Properties predicted by machine learning for known or invented materials (not calculations):

When a Ti2TaCN2(101) slab (space group P4/nmm, tetragonal) is calculated with ML-r2SCAN, the electron work function is 3.23 eV.
We ran ML-r2SCAN+rVV10 on the (010) surface of Cu2SrTe3 (space group Imm2) and found that its electron work function is 5.08 eV.
When an Al6Zn10In3Si5(211) slab (space group Im-3, cubic) is calculated with ML-r2SCAN, the electron work function is 4.25 eV.
When a MnZn3Si2(100) slab (space group Pmmn, orthorhombic) is calculated with ML-r2SCAN, the electron work function is 4.47 eV.
We ran ML-r2SCAN on a LaCd3(11-20) slab (space group P63/mmc, hexagonal) and found that its electron work function is 3.83 eV.
We ran ML-r2SCAN on a Mn5Fe5Si6(010) slab (space group Amm2, orthorhombic) and found that its electron work function is 4.64 eV.
We ran ML-r2SCAN on an Au2Sn4Si(001) slab (space group P4/mmm, tetragonal) and found that its electron work function is 4.36 eV.
When a TiW2C2(31-2) slab (space group C2/m, monoclinic) is calculated with ML-r2SCAN, the electron work function is 4.11 eV.
When a Ca2Pd2Pt2Sb3(112) slab (space group I-4m2, tetragonal) is calculated with ML-r2SCAN, the electron work function is 4.19 eV.
We ran ML-r2SCAN+rVV10 on a Pd8Pt7In3(100) slab (space group Cmmm, orthorhombic) and found that its electron work function is 4.98 eV.
When the (001) surface of Hf5Ti2N8 (space group Immm) is calculated with ML-r2SCAN, the electron work function is 2.41 eV.
We ran ML-r2SCAN on a MgZr6PbC2(001) slab (space group Cmm2, orthorhombic) and found that its electron work function is 3.61 eV.
We ran ML-r2SCAN on a NiBe2(211) slab (space group Fd-3m, cubic) and found that its electron work function is 4.69 eV.
When a La4Pd12Sn(211) slab (space group Im-3m, cubic) is calculated with ML-r2SCAN, the electron work function is 3.50 eV.
When a Nb2RuAl3(0001) slab (space group P63/mmc, hexagonal) is calculated with ML-r2SCAN, the electron work function is 4.13 eV.
When a Lu3Sc3SiIr6C6(11-1) slab (space group P2, monoclinic) is calculated with ML-r2SCAN, the electron work function is 3.83 eV.